Estimated by a model fitted to DFT

We ran ML-predicted HSE06 on the nearest-neighbour pair of a single Si vacancy and the Li-on-Zr substitution in zircon, ZrSiO4 and found that its fixed-charge binding energy for Li_Zr(-1) + v_Si(0) → Li_Zr–v_Si(-1) is 1.39 eV. We ran ML-HSE06 on the Li-on-Hf substitution as a nearest neighbour of an extra Cu atom between lattice sites in monoclinic HfO2 (remark: shallow levels aren't counted) and found that its transition level above valence band (+2/+1) is 0.74 eV. When the Co_i defect in the first coordination shell of Al at a site normally held by Zn in wurtzite ZnO [P63mc] is calculated with estimated HSE06, the binding energy at E_F = the conduction band's bottom is -0.7 eV. We ran ML-HSE06 on P replacing an In atom beside Lu replacing an In atom in zinc-blende InP [F-43m] (remark: shallow levels aren't counted) and found that its transition level above valence band (+2/+1) is 0.93 eV. We ran ML-estimated HSE06 on the nearest-neighbour pair of substitutional Sc on the C site and the Mg_C substitutional defect in diamond (remark: shallow levels aren't counted) and found that its position of the +2/+1 level above the VBM is 0.43 eV. We ran estimated HSE06 on the Na_Ga-Zr_Ga pair in hexagonal GaN (remark: shallow levels aren't counted) and found that its transition level below conduction band (0/-1) is 2.5 eV. We ran estimated HSE06 on the Li_B-O_N complex in bulk hexagonal BN and found that its binding energy for E_F pinned at the conduction band's bottom is 3.63 eV. We ran ML-predicted r2SCAN on Si-site N with an adjacent Si vacancy carrying total charge +1 in SiC (3C) and found that its diffusion barrier is 6.69 eV.